Surrogate-model predictions

{"formula": "Pnnm Pd2B(010) on Cmcm SrSn(010)", "xc": "estimated r2SCAN+rVV10", "work of separation [J/m2]": 2.12}